compound  symmetry  system  method  remark  result
YSb3S6  Pmn21  Y_S center  ML-hybrid DFT (HSE06)  further charges may be stable  (1+/0) thermodynamic transition level above the valence band edge 1.5 eV
2L-Sr(OH)2  -  -  ML-r²SCAN+rVV10  this method failed a lab check  W_sep 0.48 J m-2